Approximate values from a learned model (not simulated directly)

## Sm2Fe7B3 [P6/mmm, No. 191]
ML-r2SCAN meta-GGA results
shear wave velocity: 3.3 km s⁻¹

## SmAlO3 [Pnma]
ML-r2SCAN+U and HSE06 results
total intensity of the IR-active modes: 4398 km/mol

## WCu2P [P4/mmm, No. 123]
ML-r2SCAN meta-GGA results
cell volume per atom: 13 Å3/atom

## bct In(101) on a palmierite-type Ba3V2O8(01-12) substrate
ML-r2SCAN+rVV10 results
shortest film–substrate distance: 2.3 Å

## Zn(H2VO2)2 [Pmma, No. 51]
ML-r2SCAN+rVV10 and r2SCAN results
m_pol (holes): 6 m_e

## Ti4ZnIn [C2/m, No. 12]
ML-r2SCAN meta-GGA results
DOS at the Fermi level: 0.64 per eV per atom

## Sb3SrO7 [P-1, No. 2]
ML-HSE06 hybrid DFT results
magnetization M: 0.00 μB per atom

## LiLu2B16Ru4 [I4/mmm, No. 139]
ML-r2SCAN meta-GGA results
spectral reflectance R(λ) at 450 nm: 43 %

## Ca3Rh2As4 [C2/m]
ML-r2SCAN meta-GGA results
SOC-corrected cohesive energy: 4.1 eV/atom

## Y2AlCrSe6 [R3, No. 146]
ML-r2SCAN meta-GGA results
total magnon bandwidth W_mag: 9 meV

## lutetium oxyfluoride (LuOF) [F-43m, No. 216]
ML-HSE06 hybrid DFT results
optical anisotropy Δn: 0.01

## Y3Sn2 [Immm, No. 71]
ML-r2SCAN meta-GGA results
ε2 at 3 eV excluding the intraband (Drude) term: 11

## RbK2Au7 [Cmmm, No. 65]
ML-r2SCAN meta-GGA results
cohesive energy: 2.9 eV/atom

## ZrTiN2Br2 [Pmm2, No. 25]
ML-r2SCAN+rVV10 shifted to the HSE06 gap results
RI at 589 nm: 2.7

## NiMoPdRh [Imm2]
ML-r2SCAN meta-GGA results
ρ: 11 g cm⁻³

## Y3Ag3TiS8 [R-3m, No. 166]
ML-HSE06 hybrid DFT results
estimated lowest direct bandgap: 1.8 eV